Formula & Functional & Remark & Result \\
\hline
ZnSeTe (Te fraction 0.3125)–In$_{0.1875}$Al$_{0.8125}$As$_{0.6875}$Sb$_{0.3125}$ heterointerface, strained to InAs (001) & ML-HSE06+SOC & this method failed a lab check & VBO (ZnSe$_{0.6875}$Te$_{0.3125}$ − In$_{0.1875}$Al$_{0.8125}$As$_{0.6875}$Sb$_{0.3125}$) -0.36 eV \\
In$_{0.5}$Al$_{0.0625}$Ga$_{0.4375}$As–AlAs heterointerface, strained to GaAs (110) & ML-HSE06+SOC & this method failed a lab check & VBO (In$_{0.5}$Al$_{0.0625}$Ga$_{0.4375}$As − AlAs) 0.75 eV \\
AlPSb (Sb fraction 0.8125)–InAsP (P fraction 0.8125) heterointerface, strained to GaSb (001) & ML-HSE06+SOC & this method failed a lab check & VBO (AlP$_{0.1875}$Sb$_{0.8125}$ − InAs$_{0.1875}$P$_{0.8125}$) 0.30 eV \\
Hg$_{0.25}$Zn$_{0.75}$Se$_{0.625}$Te$_{0.375}$–Hg$_{0.5}$Cd$_{0.5}$Se$_{0.625}$Te$_{0.375}$ heterointerface, strained to InP (110) & ML-HSE06+SOC & this method failed a lab check & VBO (Hg$_{0.25}$Zn$_{0.75}$Se$_{0.625}$Te$_{0.375}$ − Hg$_{0.5}$Cd$_{0.5}$Se$_{0.625}$Te$_{0.375}$) -0.39 eV \\
In$_{0.625}$Ga$_{0.375}$As$_{0.9375}$P$_{0.0625}$–GaSb heterointerface, strained to GaAs$_{0.375}$Sb$_{0.625}$ (001) & ML-HSE06+SOC & this method failed a lab check & VBO (In$_{0.625}$Ga$_{0.375}$As$_{0.9375}$P$_{0.0625}$ − GaSb) -0.76 eV \\
InAs–Al$_{0.25}$Ga$_{0.75}$As$_{0.0625}$Sb$_{0.9375}$ heterointerface, strained to GaSb (110) & ML-HSE06+SOC & this method failed a lab check & VBO (InAs − Al$_{0.25}$Ga$_{0.75}$As$_{0.0625}$Sb$_{0.9375}$) -0.48 eV \\
AlAsSb (Sb fraction 0.8125)–Zn$_{0.5}$Cd$_{0.5}$Se$_{0.5625}$Te$_{0.4375}$ heterointerface, strained to GaSb (110) & ML-HSE06+SOC & this method failed a lab check & VBO (AlAs$_{0.1875}$Sb$_{0.8125}$ − Zn$_{0.5}$Cd$_{0.5}$Se$_{0.5625}$Te$_{0.4375}$) 0.71 eV \\
GaSb–In$_{0.0625}$Al$_{0.875}$Ga$_{0.0625}$P heterointerface, strained to GaAs (110) & ML-HSE06+SOC & this method failed a lab check & VBO (GaSb − In$_{0.0625}$Al$_{0.875}$Ga$_{0.0625}$P) 1.98 eV \\
ZnMgSe (Zn fraction 0.8125)–SiGe (Ge fraction 0.53125) heterointerface, strained to Si$_{0.25}$Ge$_{0.75}$ (001) & ML-HSE06+SOC & this method failed a lab check & VBO (Zn$_{0.8125}$Mg$_{0.1875}$Se − Si$_{0.46875}$Ge$_{0.53125}$) -1.26 eV \\
AlSb–In$_{0.5}$Ga$_{0.5}$As$_{0.375}$P$_{0.625}$ heterointerface, strained to GaAs$_{0.75}$Sb$_{0.25}$ (110) & ML-HSE06+SOC & this method failed a lab check & VBO (AlSb − In$_{0.5}$Ga$_{0.5}$As$_{0.375}$P$_{0.625}$) 0.89 eV \\
ZnO/In0.0625Ga0.9375N on Al0.1875Ga0.8125N(0001) & ML-HSE06+SOC & this method failed a lab check & VBO (ZnO − In$_{0.0625}$Ga$_{0.9375}$N) 0.03 eV \\
GaAs0.3125P0.6875/In0.375Al0.625As on InAs0.25P0.75(001) & ML-HSE06+SOC & this method failed a lab check & VBO (GaAs$_{0.3125}$P$_{0.6875}$ − In$_{0.375}$Al$_{0.625}$As) 0.35 eV \\
In0.625Al0.375As0.375P0.625/AlAs0.6875Sb0.3125 on GaAs(110) & ML-HSE06+SOC & this method failed a lab check & VBO (In$_{0.625}$Al$_{0.375}$As$_{0.375}$P$_{0.625}$ − AlAs$_{0.6875}$Sb$_{0.3125}$) -0.38 eV \\
Al0.125Ga0.875P0.375Sb0.625/In0.25Al0.75As on GaAs(001) & ML-HSE06+SOC & this method failed a lab check & VBO (Al$_{0.125}$Ga$_{0.875}$P$_{0.375}$Sb$_{0.625}$ − In$_{0.25}$Al$_{0.75}$As) 0.94 eV \\
In0.6875Ga0.3125As0.8125Sb0.1875/In0.625Al0.125Ga0.25As on GaSb(110) & ML-HSE06+SOC & this method failed a lab check & VBO (In$_{0.6875}$Ga$_{0.3125}$As$_{0.8125}$Sb$_{0.1875}$ − In$_{0.625}$Al$_{0.125}$Ga$_{0.25}$As) 0.17 eV \\
InP–Cd$_{0.6875}$Mg$_{0.3125}$Se$_{0.1875}$Te$_{0.8125}$ heterointerface, strained to CdTe (110) & ML-HSE06+SOC & this method failed a lab check & VBO (InP − Cd$_{0.6875}$Mg$_{0.3125}$Se$_{0.1875}$Te$_{0.8125}$) 0.34 eV \\
In0.25Al0.1875Ga0.5625As/In0.25Ga0.75As0.6875P0.3125 on GaAs(001) & ML-HSE06+SOC & this method failed a lab check & VBO (In$_{0.25}$Al$_{0.1875}$Ga$_{0.5625}$As − In$_{0.25}$Ga$_{0.75}$As$_{0.6875}$P$_{0.3125}$) 0.07 eV \\
InAsSb (Sb fraction 0.125)–InAlSb (In fraction 0.3125) heterointerface, strained to InSb (001) & ML-HSE06+SOC & this method failed a lab check & VBO (InAs$_{0.875}$Sb$_{0.125}$ − In$_{0.3125}$Al$_{0.6875}$Sb) 0.02 eV \\
In0.9375Ga0.0625P/In0.9375Ga0.0625As0.5625P0.4375 on In0.25Al0.75As(001) & ML-HSE06+SOC & this method failed a lab check & VBO (In$_{0.9375}$Ga$_{0.0625}$P − In$_{0.9375}$Ga$_{0.0625}$As$_{0.5625}$P$_{0.4375}$) -0.38 eV \\
AlAs–In$_{0.625}$Al$_{0.1875}$Ga$_{0.1875}$As heterointerface, strained to InP (001) & ML-HSE06+SOC & this method failed a lab check & VBO (AlAs − In$_{0.625}$Al$_{0.1875}$Ga$_{0.1875}$As) -0.31 eV \\
InGaAs (In fraction 0.625)–InP heterointerface, strained to GaAs (001) & ML-HSE06+SOC & this method failed a lab check & VBO (In$_{0.625}$Ga$_{0.375}$As − InP) 0.52 eV \\
In0.0625Al0.9375N/In0.125Ga0.875N on GaN(0001) & ML-HSE06+SOC & this method failed a lab check & VBO (In$_{0.0625}$Al$_{0.9375}$N − In$_{0.125}$Ga$_{0.875}$N) -0.70 eV \\
SiGe (Ge fraction 0.59375)–SiGe (Ge fraction 0.1875) heterointerface, strained to GaAs (110) & ML-HSE06+SOC & this method failed a lab check & VBO (Si$_{0.40625}$Ge$_{0.59375}$ − Si$_{0.8125}$Ge$_{0.1875}$) 0.23 eV \\
In0.5Ga0.5P/In0.375Ga0.625P on In0.375Al0.625As(001) & ML-HSE06+SOC & this method failed a lab check & VBO (In$_{0.5}$Ga$_{0.5}$P − In$_{0.375}$Ga$_{0.625}$P) -0.07 eV \\
AlAs0.625P0.375/ZnSe on GaAs(110) & ML-HSE06+SOC & this method failed a lab check & VBO (AlAs$_{0.625}$P$_{0.375}$ − ZnSe) 0.41 eV \\
In$_{0.5625}$Al$_{0.1875}$Ga$_{0.25}$As–AlP heterointerface, strained to AlSb (001) & ML-HSE06+SOC & this method failed a lab check & VBO (In$_{0.5625}$Al$_{0.1875}$Ga$_{0.25}$As − AlP) 0.37 eV \\
GaAsSb (Sb fraction 0.1875)–InGaAs (In fraction 0.25) heterointerface, strained to InP (110) & ML-HSE06+SOC & this method failed a lab check & VBO (GaAs$_{0.8125}$Sb$_{0.1875}$ − In$_{0.25}$Ga$_{0.75}$As) 0.19 eV \\
GaAs0.5P0.5/In0.5625Al0.4375As on InP(001) & ML-HSE06+SOC & this method failed a lab check & VBO (GaAs$_{0.5}$P$_{0.5}$ − In$_{0.5625}$Al$_{0.4375}$As) 0.29 eV \\
ZnCdSe (Zn fraction 0.3125)–AlSb heterointerface, strained to InSb (001) & ML-HSE06+SOC & this method failed a lab check & VBO (Zn$_{0.3125}$Cd$_{0.6875}$Se − AlSb) -0.78 eV \\
In0.5625Al0.1875Ga0.25As/Al0.25Ga0.75As0.625Sb0.375 on In0.625Al0.375As(001) & ML-HSE06+SOC & this method failed a lab check & VBO (In$_{0.5625}$Al$_{0.1875}$Ga$_{0.25}$As − Al$_{0.25}$Ga$_{0.75}$As$_{0.625}$Sb$_{0.375}$) -0.36 eV \\
InAs–GaPSb (Sb fraction 0.5) heterointerface, strained to CdS$_{0.375}$Se$_{0.625}$ (001) & ML-HSE06+SOC & this method failed a lab check & VBO (InAs − GaP$_{0.5}$Sb$_{0.5}$) -0.28 eV \\
InGaAs (In fraction 0.125)–InGaP (In fraction 0.625) heterointerface, strained to Zn$_{0.25}$Cd$_{0.75}$Se (001) & ML-HSE06+SOC & this method failed a lab check & VBO (In$_{0.125}$Ga$_{0.875}$As − In$_{0.625}$Ga$_{0.375}$P) 0.41 eV \\